- RhCr2(114) surface (I4/mmm): ML-r2SCAN work function 4.15 eV
- Ba2Mg3SiMo2O13 (P1): ML-r2SCAN static dielectric constant 9.5
- Cu3Au(111)/1L GaSe contact: ML-r2SCAN+rVV10 with HSE06 band edges (remark: this method failed a lab check) electron barrier 0.77 eV
- Ta6Sn3Se7O14 (P1): ML-r2SCAN+rVV10 formation energy -2.11 eV/atom
- melt-quenched amorphous Se85S15: ML-r2SCAN+rVV10 (remark: a learned potential made the glass) Young's modulus 11.0 GPa
- Lu15Ru16Ni17 (F-43m): ML-r2SCAN shear modulus 59 GPa
- Hf3WC4 (Cmmm): ML-r2SCAN formation energy -0.80 eV/atom
- Cd0.875Mg0.125S0.8125Se0.1875/InP heterojunction, pseudomorphic on InP(001): ML-HSE06 with spin–orbit coupling (remark: this method failed a lab check) electron barrier from the first layer into the second 0.10 eV
- R-3m RbHoSe2(10-14) on Pnma Ca3SiO(110): ML-r2SCAN+rVV10 with HSE06 band edges (remark: 4f levels left out) valence offset (film less substrate) -2.63 eV
- melt-quenched amorphous ZnO-doped TiO2 (12 mol% ZnO): ML-r2SCAN (remark: a learned potential made the glass) static dielectric constant 30.6
- ZnTe/In0.9375Al0.0625As on GaSb(001): ML-HSE06 with spin–orbit coupling (remark: this method failed a lab check) electron barrier from the first layer into the second -1.48 eV
- HfO2 with an Ir3Ni metal gate, interfacial oxygen 4.5 nm⁻²: ML-r2SCAN (remark: a learned potential made the glass) unrelaxed work of separation 2.09 J/m²